Properties predicted by machine learning for known or invented materials (not first-principles results):

ML-HSE06 predicts that PtPd6Ir8Fe (Pmma) has an estimated bandgap energy of 0.00 eV.

ML-evGW0 gives ZnMgTe2 (I-42d) an estimated bandgap energy of 3.43 eV.